Approximate values from a learned model for real and hypothetical materials

According to ML-r²SCAN, SiGe₃Bi₈Pd₁₂Pt₁₂ (P6̄2m) has a plasma frequency of 3.27 eV.